Surrogate-model predictions

{"compound": "monoclinic hafnium oxide", "space_group": "No. 14", "system": "O–Al complex (Oᵢ–Al_Hf)", "method": "estimated HSE", "remark": "shallow levels aren't counted", "transition level below conduction band (+2/+1) [eV]": 5.31}
{"compound": "baddeleyite (zirconia)", "system": "Fe–S complex (Feᵢ–S_O)", "method": "ML-HSE", "remark": "shallow levels aren't counted", "transition level below conduction band (+2/+1) [eV]": 2.7}
{"compound": "HZO", "space_group": "No. 7", "system": "La–Ga complex (La_Hf–Ga_Zr), ordered mixed crystal", "method": "ML-predicted HSE", "remark": "shallow levels aren't counted", "transition level below conduction band (-2/-4) [eV]": 0.08}
{"compound": "diamond cubic silicon", "system": "Mn–Zn complex (Mnᵢ–Zn_Si)", "method": "ML-predicted HSE", "remark": "shallow levels aren't counted", "transition level below conduction band (+1/0) [eV]": 0.71}
{"compound": "hexagonal gallium nitride", "system": "K–Ge complex (Kᵢ–Ge_Ga)", "method": "surrogate HSE", "remark": "shallow levels aren't counted", "transition level below conduction band (+2/0) [eV]": 0.05}
{"compound": "4H-silicon carbide", "system": "W–P complex (W_Si–P_C)", "method": "surrogate HSE", "remark": "shallow levels aren't counted", "transition level below conduction band (0/-1) [eV]": 0.07}
{"compound": "β-gallium oxide", "space_group": "No. 12", "system": "Fe–Mo complex (Feᵢ–Mo_Ga)", "method": "surrogate HSE", "remark": "shallow levels aren't counted", "transition level below conduction band (+2/+1) [eV]": 1.64}